{"formula": "CaTl3K3Br8", "sg": "R-3m, #166", "xc": "ML-r²SCAN+rVV10", "remark": "without LO-TO splitting", "maximum zone-center phonon frequency (no LO-TO splitting) [cm^-1]": 181}
{"formula": "ZnSbF7", "sg": "Imma, #74", "xc": "ML-r²SCAN", "shear modulus μ [GPa]": 12}
{"formula": "melt-quenched amorphous Ge0.3Si0.49Te0.21", "xc": "ML-r²SCAN+rVV10", "remark": "a learned potential made the glass", "formation energy per atom [eV atom⁻¹]": 0.2}
{"formula": "crystalline Ir3Mo/ZrO2", "xc": "ML-r²SCAN", "remark": "a learned potential made the glass", "unrelaxed work of separation [J/m2]": 2.4}
{"formula": "Sc2YRb9B6Se12S6", "sg": "Pnnm, #58", "xc": "ML-r²SCAN", "static εr": 8}
{"formula": "Au5PtRbPAs2", "sg": "P3m1, #156", "xc": "ML-r²SCAN", "shear modulus μ [GPa]": 17}
{"formula": "ErLiSe2", "sg": "R-3m, #166", "xc": "ML-r²SCAN and r²SCAN+rVV10", "static εr": 18}
{"formula": "amorphous SiO2/HfO2 with an oxide layer of 75% La and 25% V", "xc": "ML-r²SCAN", "remark": "a learned potential made the glass; this method failed a lab check; the HfO2 is largely crystalline", "Vt shift [V]": -0.50}
{"formula": "amorphous As16Se84", "xc": "ML-r²SCAN with HSE06's shift", "remark": "a learned potential made the glass; this method failed a lab check", "predicted Tauc band gap [eV]": 1.5}
{"formula": "NiMg2SeO6", "sg": "I2_12_12_1, #24", "xc": "ML-r²SCAN+U", "me* [mₑ]": 0.5}
{"formula": "Sn5Ni2Y", "sg": "Immm, #71", "xc": "ML-r²SCAN", "intrinsic resistivity at 300 K [uOhm cm]": 29}
{"formula": "K4FrH5(112) surface", "sg": "C2/m, #12", "xc": "ML-r²SCAN+rVV10", "ionisation energy [eV]": 3.6}
{"formula": "Zn0.5Cd0.5S0.375Se0.625/In0.5625Ga0.4375P0.375Sb0.625 interface, (001) orientation, at the in-plane lattice constant of AlAs0.4375Sb0.5625", "xc": "ML-HSE06 with spin–orbit coupling", "remark": "this method failed a lab check", "conduction band offset Ec(In0.5625Ga0.4375P0.375Sb0.625) − Ec(Zn0.5Cd0.5S0.375Se0.625) [eV]": 0.1}
{"formula": "B2Mg4O9(0001) surface", "sg": "P-3c1, #165", "xc": "ML-r²SCAN", "ionisation energy [eV]": 5.4}
{"formula": "Bi2InRb3", "sg": "Cmme, #67", "xc": "ML-r²SCAN", "r2SCAN-BTE orientationally averaged lattice thermal conductivity at 300 K in the isotopically pure limit [W m-1 K-1]": 0.4}
{"formula": "NiIr5(11-20) surface", "sg": "P-3m1, #164", "xc": "ML-r²SCAN+rVV10", "work function Φ [eV]": 5.3}